Estimated by a model fitted to DFT

formula; method; ideal work of separation (W_sep) [J/m²]
P-3m1 Ta2C(01-11) on Fd-3m SrPd2(100); ML-estimated r²SCAN+rVV10; 2.86
F-43m InP(110) on Pmc21 ScAlN2(110) [wurtzite (10-10)]; ML-estimated r²SCAN+rVV10; 1.18